Surrogate-model predictions

Ca on Hf's site next to Ca on Hf's site in monoclinic HfO2 in P21/c was studied in estimated HSE06, where its pairing energy (isolated defects minus complex) for Ca_Hf′′ + Ca_Hf^× ⇌ (Ca_Hf-Ca_Hf)′′ equals 0.86 eV.

The (H_i + Cu_i) complex in 4H-SiC in P63mc was studied in ML-HSE06, where its pairing energy (isolated defects minus complex) for Cu_i^• + H_i′ ⇌ (Cu_i-H_i)^× equals 1.19 eV.

Diffusion of interstitial copper in gallium nitride (GaN) (+2 charge state) was studied in estimated r2SCAN, where its migration barrier equals 0.89 eV.

Migration of the Ta_Al–V_Al pair in corundum Al2O3 (-1 charge state) was studied in ML-predicted HSE06, where its migration barrier equals 2.72 eV.

Diffusion of interstitial hydrogen in α-quartz SiO2 (-1 charge state) was studied in ML-estimated r2SCAN, where its migration barrier equals 0.75 eV.

Diffusion of interstitial gold in β-Si3N4 (neutral) was studied in ML-estimated r2SCAN, where its migration barrier equals 0.25 eV.

The (Li_i + Si_O) complex in zinc oxide (ZnO) was studied in ML-estimated HSE06 (remark: shallow levels aren't counted), where its trap depth E_c − E_t (+5/+3) equals 2.41 eV.

Diffusion of interstitial manganese in aluminum nitride (AlN) (+1 charge state) was studied in ML-predicted HSE06, where its migration barrier equals 2.6 eV.